Estimates for ideal, clean interfaces

| formula | functional | remark | work of separation [J/m²] |
|---|---|---|---|
| Pmmn Cu3Sn(100) on Pm-3m SrTl(111) | ML-r2SCAN+rVV10 | - | 1.68 |
| antifluorite magnesium silicide (110)/orthorhombic rubidium tetrachlorozincate (010) junction | ML-r2SCAN+rVV10 | - | 0.62 |
| monoclinic tantalum trisulfide (10-1)/rhombohedral RbHoS2(10-14) junction | ML-r2SCAN+rVV10 | this method failed a lab check: work of separation | 0.31 |
| aluminum(001)/B-terminated scandium diboride (11−21) | ML-r2SCAN+rVV10 | this method has passed no lab check, and failed one on pairs that react | 2.95 |
| P4/mmm FeNi(101) on I41/amd ThSiO4(110) | ML-r2SCAN+rVV10 | this method failed a lab check: work of separation | 1.23 |
| rhombohedral KLaTe2(0001)/cubic silver bromide (111) junction | ML-r2SCAN+rVV10 | - | 0.35 |
| bcc niobium(110)/tetragonal chromium dioxide (100) junction | ML-r2SCAN+rVV10 | - | 3.7 |
| Fm-3m Ni(110) on P6/mmm ThNi2(10-10) | ML-r2SCAN+rVV10 | - | 4.25 |
| orthorhombic iron monoboride (210)/B2 ErMg(110) junction | ML-r2SCAN+rVV10 | - | 2.96 |
| P-62m Pt2Ge(10-10) on Pmn21 Cu2HgSiSe4(110) | ML-r2SCAN+rVV10 | this method failed a lab check: work of separation | 1.25 |
| Pnma PtSi(100) on Fd-3m Ge(100) | ML-r2SCAN+rVV10 | this method failed a lab check: work of separation | 1.94 |
| hexagonal cadmium(10-10)/cubic strontium zirconate (110) junction | ML-r2SCAN+rVV10 | this method failed a lab check: work of separation | 0.62 |
| P41212 SiO2(001) on R-3m Sb2Te2Se(0001) | ML-r2SCAN+rVV10 | - | 0.63 |
| Im-3m W(110) on P63/mmc Ti2InN(10-10) | ML-r2SCAN+rVV10 | - | 2.48 |
| strontium(111)/niobium pentoxide (111) | ML-r2SCAN+rVV10 | this method failed a lab check: a work of adhesion's change between two substrates | 1.86 |
| cadmium(0001)/tantalum hemicarbide (01−11) | ML-r2SCAN+rVV10 | this method has passed no lab check, and failed one on pairs that react | 2.03 |
| P-6m2 WC(10-10) on Fm-3m ErSb(100) | ML-r2SCAN+rVV10 | - | 2.07 |
| perovskite Ti3AlC(111)/orthorhombic trinickel boride (010) junction | ML-r2SCAN+rVV10 | - | 5.37 |
| tetragonal Nb4O5(100)/cubic yttrium phosphide (100) junction | ML-r2SCAN+rVV10 | - | 2.05 |
| zinc(0001)/vanadium nitride (001) | ML-r2SCAN+rVV10 | this method has passed no lab check, and failed one on pairs that react | 1.07 |
| hexagonal zinc(0001)/α2-Ti3Al(10-10) junction | ML-r2SCAN+rVV10 | - | 2.95 |
| body-centered tetragonal indium(110)/orthorhombic V3B4(110) junction | ML-r2SCAN+rVV10 | - | 2.24 |
| Fddd TiSi2(111) on Pnma SrCaSi(100) | ML-r2SCAN+rVV10 | this method failed a lab check: work of separation | 1.44 |
| rhombohedral lanthanum aluminate (11-20)/orthorhombic lanthanum chromite (001) junction | ML-r2SCAN+rVV10 | - | 3.59 |